Surrogate-model predictions

ML-estimated r2SCAN run on In2O3, Si_i [+2], bixbyite finished: migration barrier = 1.65 eV
ML-predicted r2SCAN run on Al2O3 [C2/m], interstitial Cu diffusion, θ-phase, charge +2 finished: activation energy for migration = 0.29 eV
ML-predicted HSE06 run on WSe2 [P63/mmc], germanium migration by the interstitial mechanism, bulk 2H, charge 0 finished: energy barrier for diffusion (excluding formation) = 0.94 eV
ML-HSE06 run on ZnO [P63mc], In_int in charge state +3, wurtzite finished: migration enthalpy = 1.12 eV
ML-predicted r2SCAN run on NiSi2, Mn on the Si site paired with a Si vacancy, fluorite-type finished: activation energy for migration = 2.04 eV
ML-predicted r2SCAN run on TiO2, F_O + V_O complex in the +1 charge state, anatase finished: hopping barrier for long-range diffusion = 2.35 eV
ML-HSE06 run on HfO2, Bi in interstitial configuration carrying total charge 0, monoclinic finished: diffusion barrier = 1.98 eV
estimated HSE06 run on Ge, O_Ge bound to a nearest-neighbour Ge vacancy carrying total charge -2, diamond-cubic finished: activation energy for migration = 1.24 eV